Surrogate-model predictions.

* ZnGaPS [No. 31], temperature: 300 K: ML-r2SCAN+rVV10 anharmonic phonon linewidth as a percentage of phonon frequency (weighted by heat capacity) 0.8
* Zn3Ga2Cr12Se24 [No. 119], temperature: 300 K: ML-r2SCAN anharmonic phonon linewidth as a percentage of phonon frequency (weighted by heat capacity) 0.6
* PtSi23O48 [Cmmm], at 300 K: ML-r2SCAN anharmonic phonon linewidth as a percentage of phonon frequency (weighted by heat capacity) 0.6
* LaSBr [No. 62], temperature: 300 K: ML-r2SCAN+rVV10 anharmonic phonon linewidth as a percentage of phonon frequency (weighted by heat capacity) 2.0
* Ga2HfO5 [No. 55], temperature: 300 K: ML-r2SCAN+U anharmonic phonon linewidth as a percentage of phonon frequency (weighted by heat capacity) 3.4
* Mg2(PO4)Cl [No. 33], temperature: 300 K: ML-r2SCAN anharmonic phonon linewidth as a percentage of phonon frequency (weighted by heat capacity) 2.1
* FeCuSi2WO9 [No. 6], temperature: 300 K: ML-r2SCAN+U anharmonic phonon linewidth as a percentage of phonon frequency (weighted by heat capacity) 3.7
* La2AlInN4 [C2], at 300 K: ML-r2SCAN anharmonic phonon linewidth as a percentage of phonon frequency (weighted by heat capacity) 2.5
* Ag6TiO4(SO4) [No. 141], temperature: 300 K: ML-r2SCAN anharmonic phonon linewidth as a percentage of phonon frequency (weighted by heat capacity) 5.9
* NiMgO2 [P3121], at 300 K: ML-r2SCAN anharmonic phonon linewidth as a percentage of phonon frequency (weighted by heat capacity) 1.1
* Cs4HBrCl2 [No. 10], temperature: 300 K: ML-r2SCAN+rVV10 anharmonic phonon linewidth as a percentage of phonon frequency (weighted by heat capacity) 6.3
* Sb3YS6 [No. 148], temperature: 300 K: ML-r2SCAN+rVV10 anharmonic phonon linewidth as a percentage of phonon frequency (weighted by heat capacity) 5.0
* PbTe2H6 [No. 166], temperature: 300 K: ML-r2SCAN anharmonic phonon linewidth as a percentage of phonon frequency (weighted by heat capacity) 7.9
* ScLaF6 [No. 1], temperature: 300 K: ML-r2SCAN anharmonic phonon linewidth as a percentage of phonon frequency (weighted by heat capacity) 5.5
* CaSO4 [No. 14], temperature: 300 K: ML-r2SCAN anharmonic phonon linewidth as a percentage of phonon frequency (weighted by heat capacity) 3.5
* K2Ni3Ta2O8(SiO3) [No. 176], temperature: 300 K: ML-r2SCAN+U anharmonic phonon linewidth as a percentage of phonon frequency (weighted by heat capacity) 2.9
* MgTiN2 [No. 194], temperature: 300 K: ML-r2SCAN anharmonic phonon linewidth as a percentage of phonon frequency (weighted by heat capacity) 3.5
* Sr4Zn2Bi3As [No. 3], temperature: 300 K: ML-r2SCAN+rVV10 anharmonic phonon linewidth as a percentage of phonon frequency (weighted by heat capacity) 2.2
* KNa4FeO4 [No. 61], temperature: 300 K: ML-r2SCAN+U anharmonic phonon linewidth as a percentage of phonon frequency (weighted by heat capacity) 4.9
* LiFeNpO4 [No. 22], temperature: 300 K: ML-r2SCAN+U anharmonic phonon linewidth as a percentage of phonon frequency (weighted by heat capacity) 3.2
* Sr2YFe3CoO13 [No. 14], temperature: 300 K: ML-r2SCAN+U anharmonic phonon linewidth as a percentage of phonon frequency (weighted by heat capacity) 2.6
* SrBa2F6 [No. 162], temperature: 300 K: ML-r2SCAN+U anharmonic phonon linewidth as a percentage of phonon frequency (weighted by heat capacity) 4.6
* Mg15SnNb32O96 [No. 5], temperature: 300 K: ML-r2SCAN anharmonic phonon linewidth as a percentage of phonon frequency (weighted by heat capacity) 2.8
* NdEr3Se4S2 [No. 11], temperature: 300 K: ML-r2SCAN anharmonic phonon linewidth as a percentage of phonon frequency (weighted by heat capacity) 1.4
* Nd2WO6 [Pmn21], at 300 K: ML-r2SCAN anharmonic phonon linewidth as a percentage of phonon frequency (weighted by heat capacity) 2.9
* Na2Nb2CuP2O12 [No. 23], temperature: 300 K: ML-r2SCAN anharmonic phonon linewidth as a percentage of phonon frequency (weighted by heat capacity) 5.2
* RbLiTh2S5 [No. 140], temperature: 300 K: ML-r2SCAN anharmonic phonon linewidth as a percentage of phonon frequency (weighted by heat capacity) 3.4
* Sr3Mg3Al2MoN8 [No. 10], temperature: 300 K: ML-r2SCAN anharmonic phonon linewidth as a percentage of phonon frequency (weighted by heat capacity) 1.7
* CsNdSe2 [No. 166], temperature: 300 K: ML-r2SCAN+rVV10 anharmonic phonon linewidth as a percentage of phonon frequency (weighted by heat capacity) 1.5
* ZnGa4As4O [No. 2], temperature: 300 K: ML-r2SCAN anharmonic phonon linewidth as a percentage of phonon frequency (weighted by heat capacity) 1.4
* AgAlSb2S6 [No. 115], temperature: 300 K: ML-r2SCAN+rVV10 anharmonic phonon linewidth as a percentage of phonon frequency (weighted by heat capacity) 5.2
* NiRh3SbO8 [No. 166], temperature: 300 K: ML-r2SCAN+U anharmonic phonon linewidth as a percentage of phonon frequency (weighted by heat capacity) 0.7